Values estimated by a neural network for possibly hypothetical materials (not calculations)

* film of trigonal Tm2O2S(01-11) on trigonal GaPO4(0001): ML-r2SCAN+rVV10 (remark: this method failed a lab check) work of interfacial separation 1.71 J m-2
* film of orthorhombic TiSi(001) on orthorhombic Sb2Se3(100): ML-r2SCAN+rVV10 (remark: this method failed a lab check) work of interfacial separation 1.15 J m-2
* film of tetragonal ZrAl3(101) on cubic InP(110): ML-r2SCAN+rVV10 (remark: this method failed a lab check) work of interfacial separation 1.80 J m-2
* film of body-centered cubic Na(110) on hexagonal TaSi2(10-10), lattice match 3: ML-r2SCAN+rVV10 (remark: this method failed a lab check) work of interfacial separation 1.40 J m-2
* film of tetragonal BaWO4(001) on hexagonal LaGa2(10-12): ML-r2SCAN+rVV10 (remark: this method failed a lab check) work of interfacial separation 1.17 J m-2
* film of rutile-type IrO2(100) on hexagonal TiB2(0001), lattice match 4: ML-r2SCAN+rVV10 (remark: this method failed a lab check) work of interfacial separation 6.46 J m-2
* film of wolframite-type ZnWO4(110) on orthorhombic ScAlN2(010) [wurtzite (10-10)]: ML-r2SCAN+rVV10 (remark: this method failed a lab check) work of interfacial separation 2.01 J m-2
* film of C49 ZrSi2(010) on tetragonal LaCuOSe(101), lattice match 3: ML-r2SCAN+rVV10 (remark: this method failed a lab check) work of interfacial separation 1.63 J m-2
* P3121 AlPO4(0001) on P63mc AlN(10-10), fit 2: ML-r2SCAN+rVV10 (remark: this method failed a lab check) work of interfacial separation 2.41 J m-2
* P4/nmm PrSF(001) on Pn-3m Cu2O(110): ML-r2SCAN+rVV10 (remark: this method failed a lab check) work of interfacial separation 1.03 J m-2
* film of hexagonal V2AlC(0001) on orthorhombic Al4CO4(110): ML-r2SCAN+rVV10 (remark: this method failed a lab check) work of interfacial separation 1.95 J m-2
* R-3m NaScO2(10-14) on R-3m RbLuSe2(10-14): ML-r2SCAN+rVV10 (remark: this method failed a lab check) work of interfacial separation 0.69 J m-2
* P63/mmc ScTe(10-10) on P42/mnm TiO2(100): ML-r2SCAN+rVV10 (remark: this method failed a lab check) work of interfacial separation 0.88 J m-2
* film of rhombohedral Sb(0001) on orthorhombic AlGaN2(010) [wurtzite (10-10)]: ML-r2SCAN+rVV10 (remark: this method failed a lab check) work of interfacial separation 0.71 J m-2
* Fd-3m Si(110) on Fm-3m NaCl(100): ML-r2SCAN+rVV10 (remark: this method failed a lab check) work of interfacial separation 0.21 J m-2
* I-42d SiO2(100) on F-43m InAs(110): ML-r2SCAN+rVV10 (remark: this method failed a lab check) work of interfacial separation 1.44 J m-2
* film of rhombohedral RbLuSe2(10-14) on cubic BaSnO3(110): ML-r2SCAN+rVV10 (remark: this method failed a lab check) work of interfacial separation 0.90 J m-2
* film of CsCl-type ErMg(110) on cubic GaAs(111)A, lattice match 3: ML-r2SCAN+rVV10 (remark: this method failed a lab check) work of interfacial separation 2.22 J m-2
* film of TiO2(110) [P42/mnm] on tetragonal CdZnTe2(001) [zincblende (100)]: ML-r2SCAN+rVV10 (remark: this method failed a lab check) work of interfacial separation 0.37 J m-2
* film of tetragonal Cs2HgO2(110) on cubic Ge(110): ML-r2SCAN+rVV10 (remark: this method failed a lab check) work of interfacial separation 0.77 J m-2
* film of monoclinic LaNbO4(110) on body-centered cubic Mo(110), lattice match 3: ML-r2SCAN+rVV10 (remark: this method failed a lab check) work of interfacial separation 1.48 J m-2
* film of tetragonal NbTe4(100) on cubic GaSb(110): ML-r2SCAN+rVV10 (remark: this method failed a lab check) work of interfacial separation 0.46 J m-2
* film of monoclinic TiO(001) on orthorhombic perovskite BaTiO3(010): ML-r2SCAN+rVV10 (remark: this method failed a lab check) work of interfacial separation 1.96 J m-2
* film of orthorhombic CsO(011) on cubic TiCoSb(110): ML-r2SCAN+rVV10 (remark: this method failed a lab check) work of interfacial separation 0.37 J m-2